Compound  Symmetry  Case  Theory  Result
PbPtS₆  P1̄  -  ML-r²SCAN+rVV10  estimated slope of the minimum direct gap vs. ln(V/V_0) 1.5 eV
K₂Sr₃Si₃O₁₀  C2/c  temp. 300 K  ML-DFT-r2SCAN  κ-weighted median phonon speed 2.8 km s⁻¹
Y3MgO4  P3m1  -  ML-DFT-r2SCAN  cohesive energy 6.3 eV atom⁻¹
Bi₂FeTcO₆  P2₁/c  -  ML-r²SCAN+U shifted to the HSE06 gap  ideal solar cell efficiency η (thickness L = 0.5 μm, direct absorption) 17 %